Estimates for ideal, clean interfaces

Formula, Method, Remark, Ideal work of separation [J/m2]
LaZn(100) on NaMgF3(010), ML-estimated r2SCAN+rVV10, this method failed a lab check: work of separation, 1.02
Cu3Au(111) on KCl(001) (rock salt structure), ML-estimated r2SCAN+rVV10, this method failed a lab check: a work of adhesion's change between two substrates, 0.39
Nb3B4(001) on PrH2(111), ML-estimated r2SCAN+rVV10, -, 2.55
Cmcm LaRh(010) on Fm-3m Cs2PbCl6(110), ML-estimated r2SCAN+rVV10, this method failed a lab check: work of separation, 2.15
AlAs(110) on ZnAl2O4(110), ML-estimated r2SCAN+rVV10, -, 1.69
Co2Al9(001) on BaO(100), ML-estimated r2SCAN+rVV10, this method failed a lab check: work of separation, 1.4
TiB2(0001) on Ti3AlC2(0001), ML-estimated r2SCAN+rVV10, -, 8.24
P6/mmm LaGa2(10-12) on Fm-3m TaC(100), ML-estimated r2SCAN+rVV10, -, 1.78
I222 Ag2BaSnS4(001) on P2/c ScNbO4(010), ML-estimated r2SCAN+rVV10, -, 0.61
NbAu2(11-20) on CuS2(100), ML-estimated r2SCAN+rVV10, -, 2.22
Pnma LaInO3(100) on Fm-3m Li2Se(110), ML-estimated r2SCAN+rVV10, -, 1.27
VP(10-10) on BaHCl(101), ML-estimated r2SCAN+rVV10, this method failed a lab check: work of separation, 0.49
AlInN2(010) [wurtzite (10-10)] on CuCl(100), ML-estimated r2SCAN+rVV10, -, 1.3
P42/mnm RuO2(110) on I4/mcm CoSn2(100), ML-estimated r2SCAN+rVV10, -, 1.71
MgSe(100) on RbGeI3(100), ML-estimated r2SCAN+rVV10, -, 0.25
MgPd(110) on NiSi(001), ML-estimated r2SCAN+rVV10, -, 2.73
Pt2Ge3(201) on TiSe(10-10), ML-estimated r2SCAN+rVV10, -, 1.44
Mn2Au(103) on Ta2B(211), ML-estimated r2SCAN+rVV10, -, 3.6
R3m GeTe(11-20) on P-3m1 MgI2(0001), ML-estimated r2SCAN+rVV10, -, 0.18
Cu3Al(100) on Cr3C(010), ML-estimated r2SCAN+rVV10, -, 4.5
TiRu(100) on CaAg(001), ML-estimated r2SCAN+rVV10, -, 2.58
Pd(110) on HfGeO4(001), ML-estimated r2SCAN+rVV10, this method failed a lab check: work of separation, 1.08
Mg(0001) on WP2(010), ML-estimated r2SCAN+rVV10, -, 1.65
FePt(101) on TaAs(001), ML-estimated r2SCAN+rVV10, -, 4.81
Hf5Te4(110) on Ir3Si(001), ML-estimated r2SCAN+rVV10, -, 2.91
ScAl3(111) on NiSb2(010), ML-estimated r2SCAN+rVV10, -, 1.56
CrSb(10-10) on LuTaO4(010), ML-estimated r2SCAN+rVV10, this method failed a lab check: work of separation, 0.23
ErMg(110) on Cr5B3(001), ML-estimated r2SCAN+rVV10, -, 3.77
V3Ge(100) on ScSb(100), ML-estimated r2SCAN+rVV10, -, 1.95
Te(10-10) on MgF2(100), ML-estimated r2SCAN+rVV10, -, 0.27
Cr2AlC(0001) on Na2Te(111), ML-estimated r2SCAN+rVV10, this method failed a lab check: work of separation, 0.59
Pd4Se(001) on YN(100), ML-estimated r2SCAN+rVV10, this method failed a lab check: work of separation, 2.3